A fitted model's guesses for known or invented materials.

When amorphous SiO<sub>2</sub>/HfO<sub>2</sub> with a mixed-oxide dipole layer (50% Cs, 50% In) is calculated with ML-r2SCAN meta-GGA (remark: a learned potential made the glass; this method failed a lab check; the HfO2 is largely crystalline), the V<sub>th</sub> shift is -1.265 V.
We ran ML-r²SCAN+rVV10 on Sb(0001) on Sr-ended SrHfO3(101) (orthorhombic perovskite structure) (remark: this method failed a lab check) and found that its separation work is 0.37 J/m².
We ran ML-r2SCAN meta-GGA on DyRuO<sub>3</sub> [R-3, no. 148] (temperature: 300) and found that its isotopically pure average lattice thermal conductivity at 300 K (r2SCAN, BTE) is 9.0 W/mK.
We ran ML-r2SCAN meta-GGA on the (100) surface of BaReO3 [Pm-3m] and found that its E<sub>surf</sub> is 1.34 J/m².